Estimates, from a fitted model

Table. ML-estimated Young's modulus [GPa].
CdIn2C2 | 137
Gd2Te3O12 | 148
Zr0.73Ni2Sn2.27 | 153
Ta2NiC | 281
TiAs2 (Pnma) | 187
WTi2O6 | 264
Ta0.2V0.8C | 472
Mn0.975V0.0506Te1.0125Pd0.9619 | 54
BiNi3 | 129
ZrBaTe3 | 50
ordered Hf0.5Zr0.5MoC2 | 420
Gd2GeO5 | 127
AlH2 | 38.3
HfNbVTiZrC5 (Fm-3m) | 429
Zr3Mo2C5 | 433
AgCdAl6Zr3 | 169